Properties predicted by machine learning for known or invented materials (not calculations):

At the ML-r2SCAN+rVV10 level, CaLaCuSe3 (Cmcm) (at 300 K) shows a κ$_{L}$ (isotopically pure) of 1.55 W/m-K. At the ML-DFT-r2SCAN level, SrB6O4N4 (C2/c) (temperature: 300) shows an isotropic average of the lattice thermal conductivity tensor at 300 K without isotopic disorder (phonon Boltzmann equation, r2SCAN meta-GGA) of 9.9 W/m-K. According to ML-DFT-r2SCAN, BaAu$_{2}$S$_{4}$ (P4/nmm) (at T = 300 K) has a κ$_{L}$ (isotopically pure) of 4.0 W/m-K. At the ML-DFT-r2SCAN level, NaSi$_{5}$As$_{2}$ (R3c) (at T = 300 K) shows a κ$_{L}$ (isotopically pure) of 3.08 W/m-K.